ML estimates for materials that may not exist:

Within ML-DFT-r2SCAN, HfCuGe2 in P4/nmm is found to have a R(550 nm) of 54.2 %.

Within ML-DFT-r2SCAN, Pt₁₁Ni₁₀InCa₂ in P4/mmm, no. 123 is found to have a R(550 nm) of 60.5 %.

Within ML-DFT-r2SCAN, BiNi₆Ba₂P in R3̄m, no. 166 is found to have a R(550 nm) of 48.1 %.

PdRh₂Mg₃ in Cmmm, no. 65 was studied in ML-DFT-r2SCAN, where its R(550 nm) equals 58.9 %.

Within ML-DFT-r2SCAN, Cu₄Pd₈La in I4/mmm, no. 139 is found to have a R(550 nm) of 53.0 %.

Al₃Ag₄IrSc₂ in P4̄m2, no. 115 was studied in ML-DFT-r2SCAN, where its R(550 nm) equals 51.4 %.

CdPt₂Zr₈ in C2/m, no. 12 was studied in ML-DFT-r2SCAN, where its R(550 nm) equals 58.4 %.

Al₉Ir₂Sr in P6/mmm, no. 191 was studied in ML-DFT-r2SCAN, where its R(550 nm) equals 58.0 %.

Pt₅Ag₄Si₄ in I4/m, no. 87 was studied in ML-DFT-r2SCAN, where its R(550 nm) equals 53.0 %.

Within ML-DFT-r2SCAN, FeW₂Si₅ in P4/mmm, no. 123 is found to have a R(550 nm) of 47.0 %.

Y2Hf7Sb4As4Pd4 in I-42d was studied in ML-DFT-r2SCAN, where its R(550 nm) equals 42.4 %.

Sr2Ru2Ga2C in C2/m was studied in ML-DFT-r2SCAN, where its R(550 nm) equals 44.8 %.